Approximate values from a learned model for materials that may not exist.

At the ML-r2SCANh level, Ga1 O4 Y1 Zn1 (P2/m, no. 10) shows a low-frequency dielectric constant of 13.1.

According to ML-r2SCAN+U and HSE06, As1 Fe2 O8 P1 (Pna2_1, no. 33) has a low-frequency dielectric constant of 7.9.

According to ML-r2SCAN and r2SCAN+rVV10, Br4 Cs3 I2 In3 (R-3m, no. 166) has a low-frequency dielectric constant of 14.0.

According to ML-DFT (LDA), O8 S2 Tc1 Tl1 (R-3, no. 148) has a low-frequency dielectric constant of 11.1.

According to ML-r2SCAN and r2SCAN+rVV10, Cd6 I3 P1 Sb2 (C2/m, no. 12) has a low-frequency dielectric constant of 16.4.

According to ML-DFT (r2SCAN), O8 Pb1 Th3 (I-42m, no. 121) has a low-frequency dielectric constant of 33.0.

According to ML-DFT (r2SCAN), As3 Ca6 P3 Tm2 (P-4m2, no. 115) has a low-frequency dielectric constant of 21.0.

At the ML-DFT (r2SCAN) level, Al1 Cu2 Ga1 S4 (I-42m, no. 121) shows a low-frequency dielectric constant of 8.8.

At the ML-r2SCAN+U, with HSE06's ε∞ level, Cu1 La1 O6 Ti1 Y1 (Pc, no. 7) shows a low-frequency dielectric constant of 34.7.

At the ML-hybrid DFT (HSE06) level, Cu1 Ga2 O4 (I4_1/amd, no. 141) shows a low-frequency dielectric constant of 16.9.

According to ML-DFT (r2SCAN), Cr1 Cs2 O4 (Pnma, no. 62) has a low-frequency dielectric constant of 7.1.

According to ML-DFT (r2SCAN), YAg2BiS4 (P2/m) has a low-frequency dielectric constant of 57.3.

At the ML-DFT (r2SCAN) level, Cl1 O4 Rb1 (F-43m, no. 216) shows a low-frequency dielectric constant of 4.34.

According to ML-r2SCAN and r2SCAN+rVV10, Ni1 Se5 Zn4 (P3m1, no. 156) has a low-frequency dielectric constant of 10.4.

At the ML-r2SCANh level, Al2 Be2 O5 (C222_1, no. 20) shows a low-frequency dielectric constant of 8.0.

According to ML-r2SCAN+U and HSE06, Dy1 Ni1 O3 (P-1, no. 2) has a low-frequency dielectric constant of 16.6.

According to ML-r2SCAN+U and HSE06, Cu1 O11 P4 (I4mm, no. 107) has a low-frequency dielectric constant of 4.88.

At the ML-DFT (r2SCAN) level, O8 Si1 Sn2 Ti1 (I-4, no. 82) shows a low-frequency dielectric constant of 18.1.

At the ML-DFT (r2SCAN) level, Ag4 Ge2 Te7 Zn1 (Cc, no. 9) shows a low-frequency dielectric constant of 15.7.

According to ML-r2SCAN+U, Li2V4O11 (C2/m) has a low-frequency dielectric constant of 33.6.

At the ML-r2SCAN+U and HSE06 level, Zr2WO6 (P-1) shows a low-frequency dielectric constant of 20.7.

According to ML-r2SCANh, As1 B3 O6 (C2, no. 5) has a low-frequency dielectric constant of 7.9.

According to ML-HSEsol, Ca6 Pb4 S5 Te5 (Ama2, no. 40) has a low-frequency dielectric constant of 44.9.

According to ML-r2SCAN+U, with HSE06's ε∞, Li2PdWO6 (R3) has a low-frequency dielectric constant of 24.9.